Surrogate-model predictions for possibly hypothetical materials.

CaZr2CoNi10As4 in P4/nmm was studied in ML-DFT-r2SCAN, where its visible light transmission (VLT) through a 10 nm film equals 25.6 %.
Ca2YSi6Ni3Ge3 in P63/mmc was studied in ML-DFT-r2SCAN, where its visible light transmission (VLT) through a 10 nm film equals 20.4 %.
Sc2SnAg2 in C2/c was studied in ML-DFT-r2SCAN, where its visible light transmission (VLT) through a 10 nm film equals 28.2 %.
V3NbSn2 in Cmmm was studied in ML-DFT-r2SCAN, where its visible light transmission (VLT) through a 10 nm film equals 17.9 %.
Within ML-DFT-r2SCAN, Pd4Co5Si in P-1 is found to have a visible light transmission (VLT) through a 10 nm film of 21.9 %.
ordered AlSn2Te0.5Se0.375S0.125 in R3m was studied in ML-r2SCAN+rVV10, where its visible light transmission (VLT) through a 10 nm film equals 32.3 %.
Er3Al4Zn in R-3m was studied in ML-DFT-r2SCAN, where its visible light transmission (VLT) through a 10 nm film equals 18.1 %.
Within ML-DFT-r2SCAN, SrPtAuGe2 in I-4m2 is found to have a visible light transmission (VLT) through a 10 nm film of 37.9 %.
VZn3Ga3 in R-3m was studied in ML-DFT-r2SCAN, where its visible light transmission (VLT) through a 10 nm film equals 21.0 %.
CaIrZn2 in Pnma was studied in ML-DFT-r2SCAN, where its visible light transmission (VLT) through a 10 nm film equals 28.0 %.
Within ML-DFT-r2SCAN, W4Rh5Cu in Pmmm is found to have a visible light transmission (VLT) through a 10 nm film of 12.3 %.
Sr2PdGa4Sn3 in P-4m2 was studied in ML-DFT-r2SCAN, where its visible light transmission (VLT) through a 10 nm film equals 19.9 %.
Within ML-DFT-r2SCAN, CuTi2Pt3 in P4/mmm is found to have a visible light transmission (VLT) through a 10 nm film of 19.4 %.
Within ML-DFT-r2SCAN, Pd12InAs3 in I4mm is found to have a visible light transmission (VLT) through a 10 nm film of 22.9 %.
Within ML-DFT-r2SCAN, Tb3Sn8Ru2Rh5 in C2/m is found to have a visible light transmission (VLT) through a 10 nm film of 26.3 %.
La2RhSi in Amm2 was studied in ML-DFT-r2SCAN, where its visible light transmission (VLT) through a 10 nm film equals 24.4 %.
Ga2CuSi3Mo12O6 in P-6m2 was studied in ML-DFT-r2SCAN, where its visible light transmission (VLT) through a 10 nm film equals 20.3 %.
Within ML-DFT-r2SCAN, Zr2TiO3 in P-6 is found to have a visible light transmission (VLT) through a 10 nm film of 25.2 %.
Within ML-DFT-r2SCAN, TbRhMg in Pnma is found to have a visible light transmission (VLT) through a 10 nm film of 21.9 %.
F2PtAl7 in P-4m2 was studied in ML-DFT-r2SCAN, where its visible light transmission (VLT) through a 10 nm film equals 18.0 %.
Within ML-DFT-r2SCAN, orthorhombic U is found to have a visible light transmission (VLT) through a 10 nm film of 8.9 %.
Within ML-DFT-r2SCAN, RuSiO5 in P4/nmm is found to have a visible light transmission (VLT) through a 10 nm film of 57.7 %.
TiNiN2 in Pnma was studied in ML-DFT-r2SCAN, where its visible light transmission (VLT) through a 10 nm film equals 29.0 %.
Within ML-DFT-r2SCAN, Ba2Pd6ZnAs in P-3m1 is found to have a visible light transmission (VLT) through a 10 nm film of 27.5 %.